| Compound | Symmetry | Theory | Imaginary dielectric function ε2 (interband only) at 1.25 eV |
|---|---|---|---|
| Hf2Pt4GaSi | #38 | ML-r²SCAN | 15.1 |
| BaCo2Se3Al6 | #191 | ML-r²SCAN | 11.5 |
| Ca3Pt7Sn2 | #166 | ML-r²SCAN | 33.9 |
| V2Ru3Ga | #123 | ML-r²SCAN | 27.9 |
| Sr6FeCu7PdRu7 | #217 | ML-r²SCAN | 32.2 |
| Pd2Cu4SbP3 | #115 | ML-r²SCAN | 25.2 |
| RhHf2C2 | #139 | ML-r²SCAN | 15.3 |
| Y6Fe3Sb3Ir8 | #15 | ML-r²SCAN | 27.4 |